ML-r2SCAN+rVV10 predicts that amorphous titanium yttrium oxide (Y/(Ti+Y) = 0.22) (remark: a learned potential made the glass) has a ΔEf of -3.46 eV/atom. ML-DFT (r2SCAN) predicts that amorphous Fe60Si19B12Ni9 (remark: a learned potential made the glass) has a ΔEf of -0.08 eV/atom. ML-r2SCAN+rVV10 predicts that a-BPOx (B:P = 57:43) (remark: a learned potential made the glass) has a ΔEf of -2.40 eV/atom. ML-DFT (r2SCAN) gives Co–Nb–Si–B amorphous alloy (63 at.% Co, 17 at.% Nb, 10 at.% Si and 10 at.% B) (remark: a learned potential made the glass) a ΔEf of -0.08 eV/atom. ML-DFT (r2SCAN) predicts that Ca–Ti–Sr amorphous alloy (60 at.% Ca, 29 at.% Ti and 11 at.% Sr) (remark: a learned potential made the glass) has a ΔEf of 0.20 eV/atom. ML-r2SCAN+rVV10 gives a-Si-Nb-Al-O-N (cation ratio Si:Nb:Al = 60:23:17, N/(N+O) = 0.41) (remark: a learned potential made the glass) a ΔEf of -2.13 eV/atom. ML-r2SCAN+rVV10 predicts that amorphous Ga62Ge24Ni14 oxide (remark: a learned potential made the glass) has a ΔEf of -1.89 eV/atom. ML-r2SCAN+rVV10 gives a-SiBZnOx (Si:B:Zn = 58:27:15) (remark: a learned potential made the glass) a ΔEf of -2.68 eV/atom. ML-r2SCAN+rVV10 gives a-Al-Hf-Si-O-N (cation ratio Al:Hf:Si = 46:36:18, N/(N+O) = 0.1) (remark: a learned potential made the glass) a ΔEf of -3.14 eV/atom. ML-DFT (r2SCAN) predicts that Cu–W–Au–Nb amorphous alloy (64 at.% Cu, 26 at.% W, 5 at.% Au and 5 at.% Nb) (remark: a learned potential made the glass) has a ΔEf of 0.28 eV/atom. ML-r2SCAN+rVV10 predicts that amorphous Al33Y29Hf25Si13 oxide (remark: a learned potential made the glass) has a ΔEf of -3.53 eV/atom. ML-r2SCAN+rVV10 gives amorphous Li41Si30Al29 oxide (remark: a learned potential made the glass) a ΔEf of -2.90 eV/atom. ML-r2SCAN+rVV10 gives a-Al-Hf-Zr-O-N (cation ratio Al:Hf:Zr = 39:33:28, N/(N+O) = 0.1) (remark: a learned potential made the glass) a ΔEf of -3.31 eV/atom. ML-DFT (r2SCAN) predicts that Fe–Ni–W–Si amorphous alloy (50 at.% Fe, 20 at.% Ni, 7 at.% W and 23 at.% Si) (remark: a learned potential made the glass) has a ΔEf of -0.07 eV/atom. ML-r2SCAN+rVV10 gives a-SiLiAlOx (Si:Li:Al = 60:35:5) (remark: a learned potential made the glass) a ΔEf of -2.87 eV/atom. ML-r2SCAN+rVV10 gives a-B–C (18 at.% B and 82 at.% C, mass density 3.355 g cm⁻³) (remark: a learned potential made the glass) a ΔEf of 0.57 eV/atom. ML-r2SCAN+rVV10 predicts that a-Ge–Se–S (2 at.% Ge, 75 at.% Se and 23 at.% S) (remark: a learned potential made the glass) has a ΔEf of 0.08 eV/atom. ML-r2SCAN+rVV10 predicts that amorphous La60Zr28Si12 oxide (remark: a learned potential made the glass) has a ΔEf of -3.66 eV/atom. ML-r2SCAN+rVV10 gives amorphous Zr38Al33Zn29 oxide (remark: a learned potential made the glass) a ΔEf of -3.04 eV/atom. ML-r2SCAN+rVV10 gives amorphous Ti69Al19Si12 oxide (remark: a learned potential made the glass) a ΔEf of -3.23 eV/atom. ML-r2SCAN+rVV10 gives amorphous Si78Ti22 oxide (remark: a learned potential made the glass) a ΔEf of -3.02 eV/atom. ML-r2SCAN+rVV10 predicts that amorphous Ba53Hf47 oxide (remark: a learned potential made the glass) has a ΔEf of -3.45 eV/atom. ML-r2SCAN+rVV10 predicts that amorphous Si76Mg24 oxynitride with 49% N (remark: a learned potential made the glass) has a ΔEf of -1.99 eV/atom. ML-r2SCAN+rVV10 gives a-TaPLaOx (Ta:P:La = 67:18:15) (remark: a learned potential made the glass) a ΔEf of -3.05 eV/atom. ML-r2SCAN+rVV10 predicts that amorphous Si79Zr21 oxynitride with 13% N (remark: a learned potential made the glass) has a ΔEf of -2.79 eV/atom. ML-r2SCAN+rVV10 predicts that amorphous Zr46Si27Ca23Ni4 oxide (remark: a learned potential made the glass) has a ΔEf of -3.38 eV/atom. ML-r2SCAN+rVV10 predicts that amorphous As5Se61Ti34 (remark: a learned potential made the glass) has a ΔEf of -1.03 eV/atom. ML-DFT (r2SCAN) gives amorphous B72Co23Zr5 (remark: a learned potential made the glass) a ΔEf of -0.09 eV/atom. ML-r2SCAN+rVV10 gives a-WScAlOx (W:Sc:Al = 56:23:21) (remark: a learned potential made the glass) a ΔEf of -2.69 eV/atom. ML-r2SCAN+rVV10 gives amorphous Al41Sb35Zn24 oxide (remark: a learned potential made the glass) a ΔEf of -2.21 eV/atom. ML-r2SCAN+rVV10 gives a-Ta–Te–S (31 at.% Ta, 50 at.% Te and 19 at.% S) (remark: a learned potential made the glass) a ΔEf of -0.45 eV/atom. ML-r2SCAN+rVV10 predicts that a-Hf–Al–S (23 at.% Hf, 22 at.% Al and 55 at.% S) (remark: a learned potential made the glass) has a ΔEf of -1.56 eV/atom.